These calculated values have been blurred a little, so none is exact

Crystal & Space group & System & Theory & Remark & Result \\
\hline
monoclinic HfO$_2$ & - & Mg-H pair ($\mathrm{Mg_{Hf}}$–$\mathrm{H_{i}}$) & approximate HSE06 & the host may rearrange around Mg_Hf–H_i(+1) & (1+/1-) charge transition level below the CBM 4.63 eV \\
ZrHfO$_4$ & Pc & F-Si pair ($\mathrm{F_{O}}$–$\mathrm{Si_{Hf}}$), compositionally ordered alloy & approximate HSE06 & some electrons of F_O–Si_Hf(-2) may be the host's own & (1-/2-) charge transition level below the CBM 0.07 eV \\
β-Ga$_2$O$_3$ & C2/m & Be-vacancy pair ($\mathrm{Be_{Ga}}$–$\mathrm{Vac_{Ga}}$) & approximate HSE06 & Be_Ga–v_Ga(0) can rearrange into a lower defect; Be_Ga–v_Ga can rearrange into a lower defect & (0/2-) charge transition level below the CBM 2.89 eV \\